Pnma TiB(101) on P-3m1 SrMg2Sb2(0001) by ML-r2SCAN+rVV10 (remark: this method failed a lab check) → work per unit area to separate the interface into two free surfaces 2.13 J/m²
Cl9 Cs3 W2 (space group #194) by ML-r2SCAN+U+rVV10 and HSE06 → ε_s 5.31
Al1 Bi4 Ca2 O11 Y1 (space group #61), T = 300 K by ML-DFT (r2SCAN) → isotopically pure lattice thermal conductivity 1.72 W/(m·K)
Rh(111) in contact with corundum-type Al2O3(01−12) by ML-r2SCAN+rVV10 with HSE06 band edges → electron Schottky barrier 4.49 eV